compound; space group; system; functional; remark; result
La3YSi8Ir5Au15; Pmmn; (100) surface; ML-RPBE; -; nitrogen adsorption energy calculated with the RPBE functional 0.10 eV
NiB/6H-SiC(000-1) interface; -; -; ML-DFT-r2SCAN; -; interface energy 1.45 J m⁻²
Cd1 Ga4 S1 Sb4; #160; -; ML-DFT-r2SCAN; -; G-modulus 31.7 GPa
C12H8B2Br2O2; P21/c; -; ML-r²SCAN+rVV10; -; average electron effective mass 4.1 mₑ
NbFeSe2O8; P1; Se migration by the vacancy mechanism, charge: 2, path: the easiest; ML-r²SCAN on a learned potential's paths; -; Em 1.59 eV
Cr1 Rb1 Se2; #160; rubidium–selenium anti-site defect pair, charge: 0; ML-r²SCAN+rVV10; -; ΔE for site exchange of a nearby atom pair 5.68 eV
Nb0.63W0.15Ti0.14Si0.08O2.465 glass; -; -; ML-r²SCAN+rVV10; a learned potential made the glass; density 4.15 g cm⁻³
Bi8 Se9; #166; V_Se migration, path: the easiest; ML-r²SCAN+rVV10 on a learned potential's paths; -; Em 1.26 eV